Approximate values from a learned model for materials that may not exist (not simulated directly)

ML-HSE run on elpasolite Cs₂NaInF₆ finished: estimated electronic band gap = 7.8 eV